Task: estimate the ML-optB86b-vdW result for orthorhombic SSe in Cmcm, orthorhombic.
Answer: magnetic moment per atom 0.000 μB per atom

Task: estimate the ML-r2SCAN meta-GGA result for cubic PbFePa in F-43m, cubic.
Answer: magnetic moment per atom 0.012 μB per atom

Task: estimate the ML-r2SCAN+rVV10 result for orthorhombic Si₄Sn₃OsW₄O₂₈ in Pna2₁, orthorhombic.
Answer: magnetic moment per atom 0.001 μB per atom

Task: estimate the ML-r2SCAN meta-GGA result for tetragonal VMo₄Ge₃ in I4/mcm, tetragonal.
Answer: magnetic moment per atom 0.000 μB per atom